Machine-learning estimates for possibly hypothetical materials.

## film of Ru(0001) on scheelite-structured LiYF4(112)
ML-r2SCAN+rVV10 results
remark: this method failed a lab check
interfacial work of separation: 0.62 J/m²

## film of Mg(0001) on Sr-terminated orthorhombic perovskite-structured SrHfO3(101)
ML-r2SCAN+rVV10 results
remark: this method failed a lab check
interfacial work of separation: 0.80 J/m²

## film of AgMg(110) on β-YF3-structured YF3(001)
ML-r2SCAN+rVV10 results
remark: this method failed a lab check
interfacial work of separation: 0.86 J/m²

## film of Ir(111) on B-type pentoxide-structured Ta2O5(110)
ML-r2SCAN+rVV10 results
remark: this method failed a lab check
interfacial work of separation: 1.29 J/m²